Estimated by a model fitted to DFT

crystal & space group & system & theory & remark & result \\
\hline
tungstenite (S$_2$W) & P6$_3$/mmc & Ni–vacancy defect pair (Ni$_{\mathrm{i}}$–V$_{\mathrm{S}}$) & ML-estimated HSE06 & - & binding energy (positive if bound) for V$_{\mathrm{S}}^{1-}$ + Ni$_{\mathrm{i}}^{0}$ ⇌ (V$_{\mathrm{S}}$-Ni$_{\mathrm{i}}$)$^{1-}$ 1.06 eV \\
fluorite-type NiSi$_2$ & Fm$\bar{3}$m & diffusion of the In$_{\mathrm{Si}}$-V$_{\mathrm{Si}}$ complex & surrogate r²SCAN & - & migration barrier 1.97 eV \\
ferroelectric orthorhombic HfO$_2$ & - & Na–La defect pair (Na$_{\mathrm{Hf}}$–La$_{\mathrm{Hf}}$) & ML-estimated HSE06 & - & binding energy (positive if bound) for La$_{\mathrm{Hf}}^{0}$ + Na$_{\mathrm{Hf}}^{1+}$ ⇌ (La$_{\mathrm{Hf}}$-Na$_{\mathrm{Hf}}$)$^{1+}$ 0.77 eV \\
2H-MoS$_2$ & P6$_3$/mmc & Si–Re defect pair (Si$_{\mathrm{Mo}}$–Re$_{\mathrm{Mo}}$) & ML-HSE06 & - & binding energy (positive if bound) for Re$_{\mathrm{Mo}}^{1+}$ + Si$_{\mathrm{Mo}}^{2-}$ ⇌ (Re$_{\mathrm{Mo}}$-Si$_{\mathrm{Mo}}$)$^{1-}$ 0.84 eV \\
wurtzite BeO & P6$_3$mc & In interstitial migration, +1 charge state & ML-HSE06 & - & migration barrier 0.82 eV \\
alpha-Al2O3 & R-3c & La on Al's site next to interstitial F & ML-HSE06 & - & binding energy (positive if bound) for La$_{\mathrm{Al}}^{1+}$ + F$_{\mathrm{i}}^{0}$ ⇌ (La$_{\mathrm{Al}}$-F$_{\mathrm{i}}$)$^{1+}$ 1.17 eV \\
monoclinic ZrO2 & P21/c & Ba on Zr's site next to Be on Zr's site & estimated HSE06 & shallow levels aren't counted & (0/2-) thermodynamic transition level above the valence band edge 1.48 eV \\
rutile GeO$_2$ & P4$_2$/mnm & S–Al defect pair (S$_{\mathrm{O}}$–Al$_{\mathrm{Ge}}$) & estimated HSE06 & - & binding energy (positive if bound) for Fermi energy at the conduction band edge -0.03 eV \\
β-N$_4$Si$_3$ & - & Si–In defect pair (Si$_{\mathrm{N}}$–In$_{\mathrm{Si}}$) & surrogate HSE06 & shallow levels aren't counted & (3+/2+) thermodynamic transition level above the valence band edge 1.04 eV \\
diamond-cubic C & Fd$\bar{3}$m & Si interstitial migration, -1 charge state & ML-estimated r²SCAN & - & migration barrier 3.86 eV \\
h-BN & - & C–Se defect pair (C$_{\mathrm{i}}$–Se$_{\mathrm{N}}$) & estimated HSE06 & - & binding energy (positive if bound) for Se$_{\mathrm{N}}^{1+}$ + C$_{\mathrm{i}}^{1-}$ ⇌ (Se$_{\mathrm{N}}$-C$_{\mathrm{i}}$)$^{0}$ 2.33 eV \\
SiC & F-43m & N migration by the interstitial mechanism, 3C, charge -1 & estimated r²SCAN & - & migration barrier 2.1 eV \\